The (101) surface of Ac2MgPbO6 (space group C2/m) was studied in ML-DFT-r2SCAN, where its ionization potential equals 5.60 eV. In0.8125Ga0.1875As/AlSb on In0.3125Al0.6875As(110) was studied in ML-HSE06 + spin-orbit coupling (remark: this method failed a lab check), where its CBO (AlSb relative to In0.8125Ga0.1875As) equals 0.60 eV. the GaAs0.125P0.5625Sb0.3125/SiGe (25% Ge) heterojunction grown on Si0.875Ge0.125(001) was studied in ML-HSE06 + spin-orbit coupling (remark: this method failed a lab check), where its VBO (GaAs0.125P0.5625Sb0.3125 relative to Si0.75Ge0.25) equals 0.49 eV. Within ML-r2SCAN+rVV10, Pt and Se on each other's sites in PtGeSe (space group P21/c) (charge: 0) is found to have a site-exchange energy for two neighboring atoms of 3.00 eV. a-SiO2/(Ti,B)Ox/a-HfO2 (Ti:B = 75:25 in the interlayer) was studied in ML-DFT-r2SCAN (remark: a learned potential made the glass; this method failed a lab check; the HfO2 is largely crystalline), where its change in threshold voltage equals -0.097 V. Within ML-DFT-r2SCAN, a silver sulphide(011) slab (space group Pnma, orthorhombic) is found to have a γ_surf of 0.37 J/m². Within ML-r2SCAN+rVV10, the (110) surface of TlAgS (space group P4/nmm) is found to have a γ_surf of 0.37 J/m². the NiWO4(010) (P2/c)/HfO2(110) (Pca21) interface, lattice match 2 was studied in ML-r2SCAN+rVV10 (remark: this method failed a lab check), where its ideal work of separation (W_sep) equals 1.81 J/m². LaYCuGa (space group F-43m) was studied in ML-DFT-r2SCAN, where its K0 equals 65 GPa. amorphous Si20Ge21Se26Te33 was studied in ML-r2SCAN+rVV10 (remark: a learned potential made the glass), where its energy of formation from the elements equals -0.09 eV atom⁻¹. a Na(110)/LiCl(001) (rock salt type) stack was studied in ML-r2SCAN+rVV10 with HSE06 band edges, where its Schottky barrier to the conduction band equals 2.30 eV. a Pt3SeS2(010) slab (space group Cmm2, orthorhombic) was studied in ML-r2SCAN+rVV10, where its γ_surf equals 1.09 J/m².